Estimates, from a fitted model

Columns: ML-estimated fundamental gap [eV]; ML-estimated enthalpy of formation [eV per atom]; ML-estimated thermal conductivity k [W/mK]; ML-estimated bulk modulus [GPa]; ML-estimated mean atomic volume [Å³]
CuHgAsS$_{3}$ 1.54 -0.24 0.69 44.6 21.0
LiSbS3 1.94 -0.61 1.5 28.1 22.0
NiC2O2Br0.8N1.2 3.06 -0.60 4.6 23.4 15.32
Na$_{6}$PS$_{5}$I 3.19 -1.19 0.9 24.9 24.1
BaHBr$_{0.95}$Cl$_{0.05}$ 4.41 -1.73 1.3 30.4 25.4
SrCoB$_{5}$O$_{10}$ 3.41 -2.62 3.6 109 9.68
WSe$_{1.5}$S$_{0.5}$ 1.76 -0.70 28 54 19.66
Cd$_{0.85}$Hg$_{0.15}$Se 1.12 -0.65 1.7 52 28.2
FeSe$_{0.798}$S$_{0.532}$ 0.76 -0.46 3.6 34.4 17.53
NbY$_{4}$ClO$_{8}$ 3.81 -3.60 1.5 121 14.05
SrSm1.9Eu0.1Ga2O7 4.54 -3.11 2.6 159 12.47
Rb$_{6}$SeBr$_{4}$ 3.56 -1.79 1.0 14.3 41.1
ZnYbB$_{4}$H$_{3}$S$_{10}$ 2.51 -0.78 2.7 28.9 18.15
Ba0.98Mg0.02B6 2.48 -0.48 24 150 11.07
Ga$_{1.6}$As$_{0.4}$Te$_{0.3}$ 0.78 -0.23 9 51 22.9
GaTe$_{0.1}$Se$_{0.9}$ 1.95 -0.81 7.4 36.0 24.9
Bi$_{5}$H$_{7}$Te 0.84 0.13 4.9 20.7 20.4
La0.99Gd0.01BiFe2O6 2.06 -2.17 2.8 143 12.42
Sr$_{2}$Mn$_{0.8}$Pd$_{0.2}$Ge$_{2}$S$_{6}$O 2.74 -1.43 1.1 48.0 23.5
KYZnTe$_{3}$ 1.75 -1.23 1.1 23.1 32.9
GaPtSe2 1.07 -0.58 4.4 59 21.4
La$_{2}$CoIr$_{0.7}$Pt$_{0.3}$O$_{6}$ 0.36 -2.44 2.5 163 12.41
RbPrTe2 2.23 -1.61 1.5 27.2 39.1
GeSb$_{4}$TeS$_{6}$ 1.24 -0.27 0.77 31.9 25.2